Values estimated by a neural network for real and hypothetical materials

Calculations on Sb on Ge's site in Ga2GeO5 (Cmcm) (in the growth that favours it most) with ML-r²SCAN with HSE06 band edges (remark: further charges may be stable) yield a defect formation enthalpy with the Fermi energy at midgap of -0.54 eV. Calculations on a Tb dopant on a Hf site in MgHfN2 (I4_1/amd) (at the allowed chemical potentials that minimize its formation energy) with ML-r²SCAN with HSE06 band edges (remark: further charges may be stable) yield a defect formation enthalpy with the Fermi energy at midgap of 1.27 eV. With ML-r²SCAN with HSE06 band edges, we obtain for a native O interstitial in barium tungsten oxide (I4_1/a) (at the allowed chemical potentials that minimize its formation energy) (remark: further charges may be stable) a defect formation enthalpy with the Fermi energy at midgap of 1.99 eV. With an ML model of the study of a defect (r²SCAN+rVV10, against HSE06's band edges), we obtain for a Mg dopant on a Ga site in ordered GaSb0.75As0.25 (P3) (remark: further charges may be stable) a defect formation energy at mid-gap under the most favorable growth conditions of 0.46 eV. Calculations on the Bi vacancy in AgBiOTe (P4/nmm) (at the allowed chemical potentials that minimize its formation energy) with ML-r²SCAN with HSE06 band edges (remark: further charges may be stable) yield a defect formation enthalpy with the Fermi energy at midgap of 0.78 eV. With ML-r²SCAN with HSE06 band edges, we obtain for an Al dopant on a Hf site in Hf2ON2 (I4/mmm) (at the allowed chemical potentials that minimize its formation energy) (remark: further charges may be stable) a defect formation enthalpy with the Fermi energy at midgap of 2.65 eV. Calculations on interstitial Cu in Mg2CdSe3 (Cc) with an ML model of the study of a defect (r²SCAN+rVV10, against HSE06's band edges) (remark: further charges may be stable) yield a defect formation energy at mid-gap under the most favorable growth conditions of 0.96 eV. With ML-r²SCAN with HSE06 band edges, we obtain for an Al dopant on a Ti site in zinc metatitanate (R-3) (at the allowed chemical potentials that minimize its formation energy) (remark: further charges may be stable) a defect formation enthalpy with the Fermi energy at midgap of 0.46 eV. With an ML model of the study of a defect (r²SCAN+rVV10, against HSE06's band edges), we obtain for F in an interstitial position in ordered ZnSnSb0.5P1.5 (C2) (remark: further charges may be stable) a defect formation energy at mid-gap under the most favorable growth conditions of 1.14 eV. With ML-r²SCAN with HSE06 band edges, we obtain for Cd vacancy in Hg2CdMgS4 (I-42m) (in the growth that favours it most) (remark: further charges may be stable) a defect formation enthalpy with the Fermi energy at midgap of 1.92 eV. With ML-r²SCAN with HSE06 band edges, we obtain for the O vacancy in Na3Mg2AsO6 (C2/m) (at the allowed chemical potentials that minimize its formation energy) (remark: further charges may be stable) a defect formation enthalpy with the Fermi energy at midgap of 2.08 eV. Calculations on a Ti dopant on an Al site in andalusite-type Al2GeO5 (at the allowed chemical potentials that minimize its formation energy) with ML-r²SCAN with HSE06 band edges (remark: further charges may be stable) yield a defect formation enthalpy with the Fermi energy at midgap of 0.06 eV. Calculations on H in an interstitial position in pentasulfur hexanitride (C2/c) with an ML model of the study of a defect (r²SCAN+rVV10, against HSE06's band edges) (remark: further charges may be stable) yield a defect formation energy at mid-gap under the most favorable growth conditions of 0.74 eV. Calculations on an Al dopant on a Be site in ordered BeTe0.5Se0.5 (I-42d) (at the allowed chemical potentials that minimize its formation energy) with ML-r²SCAN with HSE06 band edges (remark: further charges may be stable) yield a defect formation enthalpy with the Fermi energy at midgap of 0.57 eV. With ML-r²SCAN with HSE06 band edges, we obtain for an Al dopant on a Ge site in Li5La4Ge4O16F (I-4) (at the allowed chemical potentials that minimize its formation energy) (remark: further charges may be stable) a defect formation enthalpy with the Fermi energy at midgap of 0.18 eV. With ML-r²SCAN with HSE06 band edges, we obtain for Li on Nd's site in FrCsLi4Nd2As4 (P-3m1) (in the growth that favours it most) (remark: further charges may be stable) a defect formation enthalpy with the Fermi energy at midgap of 1.18 eV.